In₅C₃ [No. 14]; ML-r²SCAN; Debye temperature θD: 248 K
hexagonal BaAg₅ (0001) on a PbFCl-type LaSF (001) substrate, coincidence cell 2; ML-r²SCAN+rVV10; minimum distance across the interface d_min: 2.71 Å
Am₃In₃AsS₂ [No. 198]; ML-r²SCAN; single-crystal elastic constant C44: 30.8 GPa
CuSO₃ [No. 12]; ML-r²SCAN+rVV10 shifted to the HSE06 gap; α at 589 nm (direct transitions only): 0.0 per μm
NbN₂ [No. 71]; ML-r²SCAN; Im ε_inter at ħω = 1.5 eV: 8.4
Y₂Co₅Cu₅ [No. 47]; ML-r²SCAN; single-crystal elastic constant C13: 87 GPa
Fr₃Rb₇Ce₄Np₂Te₁₄ [No. 12]; ML-r²SCAN+rVV10; magnetization: 0.079 T
Ni₆Au₂CN [No. 123]; ML-r²SCAN; Young's modulus of elasticity: 187 GPa
Ac₃YBi₈Cl₄O₁₆ [No. 123]; ML-r²SCAN; αel: 69 Å³ per formula unit
SrCu₂S₂(001) slab [No. 62]; ML-r²SCAN+rVV10; predicted surface band gap: 1.02 eV
BaSn₂Sb [No. 123]; ML-r²SCAN+rVV10; Im ε_inter at ħω = 1.5 eV: 28.6
A15 Cr₃Si (100) on a L10 MnPt (110) substrate; ML-r²SCAN+rVV10; Φ(film) − Φ(substrate): -0.36 eV